Machine-learning estimates, not calculations

We ran ML-estimated r2SCAN+rVV10 on I41/amd Mo2N(100) on P4/mmm NbRu(111) and found that its separation work is 4.3 J/m². We ran ML-estimated r2SCAN+rVV10 on Fm-3m Co(100) on Pmmn Ag3Sn(001) and found that its separation work is 2.6 J/m². We ran ML-estimated r2SCAN+rVV10 on Pd(111) (Fm-3m) on a SmRh(110) (Pm-3m) substrate and found that its separation work is 3.6 J/m². We ran ML-estimated r2SCAN+rVV10 on Pr2O2Se(0001) (P-3m1) on a MgO(100) (Fm-3m) substrate and found that its separation work is 0.7 J/m². We ran ML-estimated r2SCAN+rVV10 on TiAl(101) (P4/mmm) on a GeAsSe(001) (Pnna) substrate (remark: this method failed a lab check: work of separation) and found that its separation work is 1.6 J/m². When Nb2AlC(0001) (P63/mmc) on a ZnS(110) (F-43m) substrate is calculated with ML-estimated r2SCAN+rVV10 (remark: this method failed a lab check: work of separation), the separation work is 2.9 J/m². When Ba2Nb5O9(001) (P4/mmm) on a PdSe2(001) (Pbca) substrate is calculated with ML-estimated r2SCAN+rVV10 (remark: this method failed a lab check: work of separation), the separation work is 1.3 J/m². When LaRu2(100) (Fd-3m) on a SrS(100) (Fm-3m) substrate is calculated with ML-estimated r2SCAN+rVV10 (remark: this method failed a lab check: work of separation), the separation work is 1.1 J/m². When P21/c ZrO2(110) on Fm-3m Rb2S(111) is calculated with ML-estimated r2SCAN+rVV10, the separation work is 0.6 J/m². When Fm-3m GdSb(100) on P63mc GaN(10-10) is calculated with ML-estimated r2SCAN+rVV10 (remark: this method failed a lab check: work of separation), the separation work is 1.6 J/m². We ran ML-estimated r2SCAN+rVV10 on CuAl2(211) (I4/mcm) on a ScSe(100) (Fm-3m) substrate and found that its separation work is 1.3 J/m². When Pm-3m MgAg(100) on Im-3m Ir3Ge7(100) is calculated with ML-estimated r2SCAN+rVV10, the separation work is 1.9 J/m². We ran ML-estimated r2SCAN+rVV10 on C2/m NbTe2(10-1) on I4/mmm In(001) and found that its separation work is 0.7 J/m². When Y5Si3(10-10) (P63/mcm) on a Be(10-10) (P63/mmc) substrate is calculated with ML-estimated r2SCAN+rVV10, the separation work is 2.8 J/m². When P63/mmc Ti2AlC(0001) on P63mc BeO(0001)B is calculated with ML-estimated r2SCAN+rVV10 (remark: this method failed a lab check: work of separation), the separation work is 2.8 J/m². We ran ML-estimated r2SCAN+rVV10 on RhSi(110) (P213) on a ZrN(100) (Fm-3m) substrate and found that its separation work is 2.2 J/m².